Machine-learning estimates, not calculations

Compound, Space group, Case, Theory, Migration barrier [eV]
zinc telluride, No. 216, "diffusion of Te-site Se via Te vacancies, zinc-blende, charge state +2", ML-DFT (r2SCAN), 1.52